Estimated by a model fitted to DFT

| Crystal | Method | Remark | Work per unit area to separate the interface into two free surfaces [J m-2] |
|---|---|---|---|
| cubic Ni₃Ge(111) deposited on trigonal SrMg₂Bi₂(101̄1) | estimated r²SCAN+rVV10 | this method failed a lab check: work of separation | 1.46 |
| Pa-3 CoS2(100) on P6/mmm YSi2(10-10) | estimated r²SCAN+rVV10 | - | 2.28 |
| CsCl-type TbMg(111) deposited on hexagonal WC(101̄0) | estimated r²SCAN+rVV10 | - | 3.34 |
| P6/mmm YSi2(10-11) on Cmcm SrSn(111) | estimated r²SCAN+rVV10 | - | 1.13 |
| orthorhombic FeAl₆(001) deposited on orthorhombic AlGaN₂(010) [wurtzite (10-10)] | estimated r²SCAN+rVV10 | this method failed a lab check: work of separation | 2.25 |
| tetragonal MnPd(001) deposited on cubic YP(100) | estimated r²SCAN+rVV10 | - | 2.71 |
| orthorhombic La₂TiO₅(100) deposited on hexagonal MoSe₂(0001) | estimated r²SCAN+rVV10 | - | 0.45 |
| tetragonal Ta₂Si(112) deposited on δ-TaNi₃(001) | estimated r²SCAN+rVV10 | - | 4.97 |
| B1 NdS(100) deposited on hexagonal MoSe₂(0001) | estimated r²SCAN+rVV10 | this method failed a lab check: work of separation | 0.61 |
| hexagonal Ti₂GaC(0001) deposited on hexagonal SrAgP(0001) | estimated r²SCAN+rVV10 | this method failed a lab check: work of separation | 2.87 |
| face-centered cubic Au(111) deposited on hexagonal Zn(0001) | estimated r²SCAN+rVV10 | - | 1.89 |
| P63/mmc Be(0001) on Im-3m W(100) | estimated r²SCAN+rVV10 | - | 4.57 |